Machine-learning estimates, not calculations

zinc-blende ZnSe [F-43m], defect pair of Zr at the Zn position and an interstitial Ni atom | estimated HSE06 (remark: shallow levels aren't counted) | ε(+2/+1) − E_v: 1.77 eV
AlAs (aluminum arsenide) [F-43m], W diffusing interstitially, zinc-blende, charge state +1 | ML-estimated r2SCAN | migration barrier: 1.36 eV
wurtzite gallium(III) nitride [P6_3mc], defect pair of Zn at the Ga position and an interstitial Co atom | surrogate HSE06 (remark: shallow levels aren't counted) | ε(+2/+1) − E_v: 0.53 eV
β-Si3N4 [P63/m], K on Si's site next to interstitial vanadium (V, which isn't a vacancy) | estimated HSE06 (remark: shallow levels aren't counted) | ε(+2/+1) − E_v: 0.38 eV
wurtzite AlN [P63mc], B on Al's site next to Sn on Al's site | ML-predicted HSE06 (remark: shallow levels aren't counted) | ε(+2/+1) − E_v: 0 eV
SnO (stannous oxide) [P4/nmm], Si diffusing interstitially, tetragonal, charge state +2 | estimated HSE06 | migration barrier: 1.07 eV
CaF2 (calcium fluoride) [Fm-3m], Ni diffusing interstitially, fluorite-type, charge state +1 | ML-predicted r2SCAN | migration barrier: 1.81 eV
SiC [P63mc], Co migration by the vacancy mechanism, 4H, on Si's site, paired with a vacancy of Si, charge +3 | ML-predicted r2SCAN | migration barrier: 5.55 eV
BN (boron nitride) [F-43m], defect pair of Ag at the B position and Mg at the B position | surrogate HSE06 | E_bind (> 0 is attractive) for Ag_B⁻² + Mg_B⁻¹ ⇌ (Ag_B–Mg_B)⁻³: -1.25 eV
alpha-Al2O3 [R-3c], Sn on Al's site next to Zr on Al's site | ML-predicted HSE06 | E_bind (> 0 is attractive) for Sn_Al⁺¹ + Zr_Al⁺¹ ⇌ (Sn_Al–Zr_Al)⁺²: -0.39 eV
c-silicon, defect pair of an interstitial H atom and an interstitial Li atom | ML-HSE06 (remark: shallow levels aren't counted) | ε(+2/0) − E_v: 0.09 eV
ordered Hf0.5Zr0.5O2 [Pc], Cr diffusing interstitially, ordered ferroelectric, charge state +3 | surrogate r2SCAN | migration barrier: 2.73 eV
β-Ga2O3 [C2/m], Mo on Ga's site next to a vacancy of O | ML-estimated HSE06 (remark: shallow levels aren't counted) | ε(+5/+4) − E_v: 0.73 eV
m-zirconium dioxide, defect pair of La at the Zr position and S at the O position | ML-predicted HSE06 (remark: shallow levels aren't counted) | E_c − ε(+1/−1): 3.02 eV
alpha-quartz silicon dioxide, defect pair of As at the Si position and an interstitial Cu atom | ML-predicted HSE06 | E_bind (> 0 is attractive) for E_F at the VBM: -2.2 eV
anatase (titania), defect pair of Al at the Ti position and an interstitial Ni atom | surrogate HSE06 (remark: shallow levels aren't counted) | ε(+2/+1) − E_v: 0.61 eV
cubic boron arsenide [F-43m], defect pair of a missing B atom and an interstitial F atom | ML-HSE06 | E_bind (> 0 is attractive) for v_B⁻¹ + F_i⁺¹ ⇌ (v_B–F_i)⁰: 2.64 eV
rutile SnO2 [P42/mnm], S on O's site next to Zr on Sn's site | ML-estimated HSE06 (remark: shallow levels aren't counted) | ε(+2/0) − E_v: 1.45 eV
InGaZnO4 [P2/m], Nb on Zn's site next to interstitial vanadium (V, which isn't a vacancy), an ordered alloy | ML-predicted HSE06 | E_bind (> 0 is attractive) for Nb_Zn⁺² + vanadium_i⁺² ⇌ (Nb_Zn–vanadium_i)⁺⁴: -0.91 eV
Si2N2O (disilicon dinitride oxide) [Cmc2_1], I diffusing interstitially, orthorhombic, charge state 0 | surrogate r2SCAN | migration barrier: 0.57 eV
In2O3 (indium(III) oxide) [Ia-3], W diffusing interstitially, bixbyite, charge state +3 | ML-predicted r2SCAN | migration barrier: 1.77 eV
GaAs (gallium(III) arsenide) [F-43m], C diffusing interstitially, zinc-blende, charge state -2 | ML-HSE06 | migration barrier: 1.12 eV
baddeleyite-type hafnia, defect pair of W at the Hf position and an interstitial Mn atom | estimated HSE06 | E_bind (> 0 is attractive) for W_Hf⁺¹ + Mn_i⁺¹ ⇌ (W_Hf–Mn_i)⁺²: 0.38 eV
C [Fd-3m], Ge on C's site next to interstitial Fe | ML-predicted HSE06 | E_bind (> 0 is attractive) for E_F at the CBM: 0.84 eV
zinc-blende GaSb [F-43m], Nb on Ga's site next to interstitial H | surrogate HSE06 (remark: shallow levels aren't counted) | ε(+1/−1) − E_v: 0.51 eV
TaC [Fm-3m], Be migration by the vacancy mechanism, rock-salt, on C's site, paired with a vacancy of C | ML-r2SCAN | migration barrier: 3.91 eV
LiTaO3 [R3c], Fe migration by the interstitial mechanism, rhombohedral, charge 0 | surrogate HSE06 | migration barrier: 0.76 eV
hafnon (hafnium orthosilicate), defect pair of Be at the Hf position and Lu at the Si position | estimated HSE06 | E_bind (> 0 is attractive) for Be_Hf⁺¹ + Lu_Si⁰ ⇌ (Be_Hf–Lu_Si)⁺¹: 2.27 eV
CdTe [F-43m], Zr migration by the interstitial mechanism, zinc-blende, charge +1 | ML-r2SCAN | migration barrier: 1.26 eV
argutite (germania), defect pair of C at the O position and a missing Ge atom | estimated HSE06 | E_bind (> 0 is attractive) for C_O⁺⁴ + v_Ge⁰ ⇌ (C_O–v_Ge)⁺⁴: 6.94 eV
GaP [F-43m], W migration by the interstitial mechanism, zinc-blende, charge +2 | surrogate r2SCAN | migration barrier: 1.19 eV
wurtzite ZnO [P63mc], Ga on Zn's site next to interstitial vanadium (V, which isn't a vacancy) | estimated HSE06 | E_bind (> 0 is attractive) for Ga_Zn⁺¹ + vanadium_i⁺³ ⇌ (Ga_Zn–vanadium_i)⁺⁴: -1.49 eV